A fitted model's guesses for possibly hypothetical materials (not calculations).

Calculations on the (100) surface of In3ClF2 (P1) (from the bulk band edges) with ML-HSE06 yield a VBM depth below vacuum of 4.55 eV. Calculations on the BN(100) (F-43m)/HfSe3(001) (P21/m) heterojunction with ML-r2SCAN+rVV10 with HSE06 band edges yield an Ev(BN) - Ev(HfSe3) of -0.75 eV.